Machine-learning estimates (not simulated directly)

P63mc CdSe(10-10) deposited on R3m MoS2(0001), fit 2 was studied in ML-r2SCAN+rVV10 with HSE06 band edges, where its valence band offset Ev(CdSe) − Ev(MoS2) equals -0.37 eV. Within ML-r2SCAN+rVV10, the interchange of one Pd atom and one Tl atom in Tl7Pd36O22 (Fm-3m) (charge: 0) is found to have an antisite pair formation energy (nearby sites) of 1.94 eV. HfNbO3(PO4) (P21) was studied in ML-r²SCAN, where its formation energy per atom equals -3.01 eV per atom. Within ML-r²SCAN, AlU2(111) surface (Fm-3m) is found to have a work function of 3.40 eV. Within ML-HSE06, ErSb (erbium monoantimonide) (Pm-3m) (remark: 4f levels left out) is found to have an estimated electronic band gap of 0.00 eV. YNiO(PO4) (Cm) was studied in ML-r2SCAN+U, where its electron effective mass m* equals 10.9 m₀. CsGeH3(101) surface (Pnma) was studied in ML-r²SCAN, where its surface energy γ equals 0.11 J/m^2. the NiS bilayer was studied in ML-r2SCAN+rVV10 (remark: this method failed a lab check), where its separation energy per unit area equals 0.454 J/m^2. Within an ML model of the study of adsorption in HSE06+D4 (starting from r2SCAN's structures), Sc2Mn3Co6Ag(100) surface (C2/m) is found to have a CO adsorption energy (HSE06+D4) of -2.55 eV. amorphous Hf79Ta21 oxide was studied in ML-r2SCAN+rVV10 (remark: a learned potential made the glass), where its dens. equals 9.20 g/cc. a-Si-Mg-O-N (cation ratio Si:Mg = 89:11, N/(N+O) = 0.73) was studied in ML-r2SCAN+rVV10 (remark: a learned potential made the glass), where its E-modulus equals 202 GPa. Sr2CaO3 (P41) was studied in ML-r²SCAN, where its ε∞ equals 3.52. Within ML-r2SCAN with HSE06 band edges, Cl on O's site in ScTaO4 (P2/c) (remark: further charges may be stable) is found to have a (+/0) donor level above the valence band of 4.73 eV. a Fm-3m TiN(100)/Fm-3m CsH(100) stack was studied in ML-r2SCAN+rVV10 with HSE06 band edges (remark: this method failed a lab check), where its electron Schottky barrier equals 0.16 eV. Within ML-HSE06, Nd3Bi9Br8Cl4O12 (P-1) (remark: 4f levels left out) is found to have an estimated electronic band gap of 3.48 eV. RhPtBeZn (Pm-3m) was studied in ML-r²SCAN, where its K0 equals 213 GPa.